Neural-network predictions for known or invented materials (not simulated directly).

When rhombohedral Zn2MnAl3S8 (No. 166) is calculated with ML-DFT-r2SCAN, the N(E_F) including spin-orbit coupling is 0.162 per eV per atom. When cubic YAl3 (No. 221) is calculated with ML-DFT-r2SCAN, the N(E_F) including spin-orbit coupling is 0.281 per eV per atom.